Estimates for ideal, clean interfaces

{"formula": "trititanium aluminide (20-21) on titanium disulfide (0001)", "xc": "ML-predicted r2SCAN+rVV10", "remark": "this method failed a lab check: work of separation", "interfacial work of separation [J m-2]": 2.73}
{"formula": "molybdenum diboride (10-14) on lithium niobite (0001)", "xc": "ML-predicted r2SCAN+rVV10", "remark": "this method failed a lab check: work of separation", "interfacial work of separation [J m-2]": 1.05}
{"formula": "tantalum(111) on magnesium germanium phosphide (001)", "xc": "ML-predicted r2SCAN+rVV10", "remark": "this method failed a lab check: work of separation", "interfacial work of separation [J m-2]": 3.88}
{"formula": "platinum digermanide (101) on potassium chloride (110)", "xc": "ML-predicted r2SCAN+rVV10", "remark": "this method failed a lab check: work of separation", "interfacial work of separation [J m-2]": 0.4}
{"formula": "scandium diboride (10-11) on hafnium disulfide (0001)", "xc": "ML-predicted r2SCAN+rVV10", "remark": "this method failed a lab check: work of separation", "interfacial work of separation [J m-2]": 0.85}
{"formula": "lithium(110) on Ti2AlN(0001)", "xc": "ML-predicted r2SCAN+rVV10", "interfacial work of separation [J m-2]": 2.09}
{"formula": "Cmcm YGe(010) on P-3m1 Ta2C(01-11)", "xc": "ML-predicted r2SCAN+rVV10", "interfacial work of separation [J m-2]": 3.11}
{"formula": "La3TaO7(001) on zinc germanium arsenide (100)", "xc": "ML-predicted r2SCAN+rVV10", "interfacial work of separation [J m-2]": 1.21}
{"formula": "Ti8C5(0001) on barium carbonate (001)", "xc": "ML-predicted r2SCAN+rVV10", "remark": "this method failed a lab check: work of separation", "interfacial work of separation [J m-2]": 1.2}
{"formula": "CuAu3(100) on chromium aluminum carbide (0001)", "xc": "ML-predicted r2SCAN+rVV10", "interfacial work of separation [J m-2]": 3.86}
{"formula": "P42/nmc HfO2(001) on I-42m Zr3GeO8(101)", "xc": "ML-predicted r2SCAN+rVV10", "interfacial work of separation [J m-2]": 1.83}
{"formula": "praseodymium oxybromide (001) on magnesium antimonate (001)", "xc": "ML-predicted r2SCAN+rVV10", "interfacial work of separation [J m-2]": 0.59}